Approximate values: calculated results with some random noise added.

The value we adopt for the approximate PBE0 charge-state transition level (+1/0) referenced to the VBM of Cl on O's site next to a vacancy of O in α-Al2O3 (R-3c) is about 7.30 eV.
Approximate PBE0 puts the charge-state transition level (0/−1) referenced to the VBM for a vacant O site neighboring a Zr-for-Si substitution (VO–ZrSi) in alpha-quartz silicon(IV) oxide at about 7.09 eV.
For a vacant O site neighboring a P-for-Si substitution (VO–PSi) in tetragonal zirconium(IV) silicate (#141), the charge-state transition level (−1/−3) referenced to the VBM at the approximate r2SCAN level of theory is about 5.40 eV.
Modelling Ti on Si's site next to a vacancy of N in β-Si3N4 (P63/m) with approximate PBE0, one finds that the charge-state transition level (+1/0) referenced to the VBM is 2.14 eV.
Here the charge-state transition level (−1/−2) referenced to the VBM for a W-for-Hf substitution neighboring a Mg-for-Hf substitution (WHf–MgHf) in monoclinic hafnium(IV) oxide (#14) is given by approximate HSE06 as about 3.51 eV.
The approximate r2SCAN number for the charge-state transition level (+1/−1) referenced to the VBM of a Si-for-Al substitution neighboring a Ga-for-Al substitution (SiAl–GaAl) in wurtzite aluminium nitride (#186) is 5.07 eV.
Here the charge-state transition level (0/−1) referenced to the VBM for interstitial H (H_i) in c-boron nitride is given by approximate PBE0 as 4.23 eV.
The charge-state transition level (+3/+2) referenced to the VBM obtained with approximate r2SCAN for a vacant O site neighboring a W-for-Hf substitution (VO–WHf) in monoclinic ordered Hf0.5Zr0.5O2 (#7, an ordered alloy) is 2.4 eV.
In this work, the charge-state transition level (0/−1) referenced to the VBM for a Zr-for-Y substitution neighboring a Hf-for-Y substitution (ZrY–HfY) in cubic yttrium sesquioxide at the approximate HSE06 level is 5.31 eV.
When S on N's site next to Si on Al's site in wurtzite AlN (P63mc) is treated with approximate HSE06, the charge-state transition level (+1/0) referenced to the VBM is 4.1 eV.
We report the approximate HSE06 charge-state transition level (0/−1) referenced to the VBM for a Mn-for-Ga substitution neighboring a Be-for-Ga substitution (MnGa–BeGa) in wurtzite gallium mononitride (#186) as about 1.27 eV.
In this work, the charge-state transition level (−1/−2) referenced to the VBM for interstitial H neighboring a vacant O site (H_i–Va_O) in monoclinic zirconium(IV) oxide (#14) at the approximate HSE06 level is 5.32 eV.
The entry for a Ti-for-Hf substitution neighboring an Al-for-Si substitution (TiHf–AlSi) in hafnon (hafnium(IV) silicate) records the approximate PBE0 charge-state transition level (+2/+1) referenced to the VBM as about 0.15 eV.
The approximate PBE0 value of the charge-state transition level (−2/−3) referenced to the VBM for O on N's site next to a vacancy of Si in Si2N2O (Cmc21) (remark: O_N–v_Si(-3) may not be converged; O_N–v_Si can rearrange into a lower defect) is about 3.55 eV.
